ML estimates

When thallium ruthenium iodide (Tl2RuI5) (Cm) is calculated with ML-r2SCAN+U+rVV10 shifted to the HSE06 gap, the direct optical absorption onset E_onset at 10 μm⁻¹ is 1.61 eV.
When LiCe2Sc2CrS10 (P1) is calculated with ML-r2SCAN, the net magnetic moment μ is 0.043 μ_B/atom.
We ran ML-r2SCAN on cesium lithium manganese hydride (Cs2LiMnH6) (P-3m1) and found that its electron effective mass along c is 1.80 mₑ.
We ran ML-r2SCAN on Sc2GeP (Cmcm) and found that its interband ε_2 at 5 eV is 9.4.
When Ca4Ga3Sn (Pmm2) is calculated with ML-r2SCAN, the interband ε_2 at 2 eV is 16.4.
We ran ML-HSE06 on LiNb3O6(TeO3)2 (Pbcm) and found that its estimated smallest valence-to-conduction band separation at the same k-point is 4.06 eV.
When Ca2CrCu9WO16 (P-1) is calculated with ML-r2SCAN+U, the ρ_calc is 5.93 g/cm3.
We ran ML-r2SCAN on a neutral vacant ruthenium site in ruthenium gallium aluminum boride (Ru5GaAl2B2) (P4/mbm) (Ru-rich) and found that its ΔM_tot is 0.00 μB.
When hafnium titanium tin carbide (Hf4TiSnC4) (P63mc) is calculated with ML-r2SCAN, the λ × ρ_0 is 20.5 ×10⁻¹⁶ Ω m².
We ran ML-DD-RSH-CAM on Nb on Zr's site in HfZr3O8 (P1) (remark: further charges may be stable) and found that its (0/−1) acceptor level below the conduction band is 1.56 eV.
When the interface between Ir (111) and W2C (111) is calculated with ML-r2SCAN+rVV10 (remark: this method failed a lab check), the metal–substrate work of adhesion W_a (not exceeding 2σ_metal) is 4.28 J m-2.
When Cr3V(PO4)6 (R3) is calculated with ML-r2SCAN+U, the spontaneous magnetization is 0.127 T.
When P4H8CoO7 (P-1) is calculated with ML-r2SCAN+U+rVV10, the electron DOS effective mass is 18.8 mₑ.
We ran ML-r2SCAN+rVV10 on calcium nickel germanide (CaNiGe) (P63/mmc) and found that its elastic modulus (E) is 84 GPa.
When trinickel boride (Cmcm) is calculated with ML-r2SCAN, the FM stabilisation energy against the most favourable competing order is 0 meV per magnetic atom.
When huntite-type YSc3(BO3)4 is calculated with ML-r2SCAN+U shifted to the HSE06 gap, the estimated E_onset − E_g is 0.158 eV.